Machine-learning estimates, not calculations

We ran ML-estimated r2SCAN+rVV10 on a copper monotelluride (001)/δ-NbN (100) junction and found that its interface separation energy is 1.08 J m⁻². We ran ML-estimated r2SCAN+rVV10 on a BaMoO₃ (100)/indium(I) iodide (111) junction (remark: this method failed a lab check: work of separation) and found that its interface separation energy is 0.77 J m⁻². When a scandium monotelluride (101̄3)/lithium fluoride (100) junction is calculated with ML-estimated r2SCAN+rVV10 (remark: this method failed a lab check: work of separation), the interface separation energy is 0.54 J m⁻². We ran ML-estimated r2SCAN+rVV10 on a rhombohedral molybdenum disulfide (0001)/potassium bismuthide (0001) junction and found that its interface separation energy is 0.43 J m⁻². We ran ML-estimated r2SCAN+rVV10 on a scandium monoselenide (100)/iridium (110) junction and found that its interface separation energy is 3.42 J m⁻². When Cmcm CaAg(010) on Pnma BaCu2Se2(101) is calculated with ML-estimated r2SCAN+rVV10 (remark: this method failed a lab check: work of separation), the interface separation energy is 1.19 J m⁻². We ran ML-estimated r2SCAN+rVV10 on a titanium trialuminide (112)/yttrium monosilicide (001) junction and found that its interface separation energy is 1.96 J m⁻². We ran ML-estimated r2SCAN+rVV10 on a TmTl (100)/calcium peroxide (001) junction (remark: this method failed a lab check: work of separation) and found that its interface separation energy is 6.7 J m⁻². We ran ML-estimated r2SCAN+rVV10 on Fmmm Cs2P3(111) on P-3m1 Mg3Sb2(10-11) and found that its interface separation energy is 0.43 J m⁻². When a vanadium (100)/strontium sulfide (100) junction is calculated with ML-estimated r2SCAN+rVV10 (remark: this method failed a lab check: work of separation), the interface separation energy is 1.07 J m⁻². When a Ru₅Si₃ (100)/SrTl (100) junction is calculated with ML-estimated r2SCAN+rVV10, the interface separation energy is 2.67 J m⁻². We ran ML-estimated r2SCAN+rVV10 on a Pd₃S (110)/zinc silicon arsenide (110) junction (remark: this method failed a lab check: work of separation) and found that its interface separation energy is 1.92 J m⁻².